Machine-learning estimates, not calculations

estimated HSE06 run on wurtzite aluminum nitride [P63mc, #186], defect pair of a manganese atom occupying an aluminum lattice site and a zirconium atom occupying an aluminum lattice site (remark: shallow levels aren't counted) finished: (0/-1) thermodynamic transition level above the valence band edge = 4.87 eV
estimated HSE06 run on monoclinic hafnium oxide, defect pair of a copper interstitial and a copper interstitial (remark: shallow levels aren't counted) finished: (+3/+2) thermodynamic transition level above the valence band edge = 2.18 eV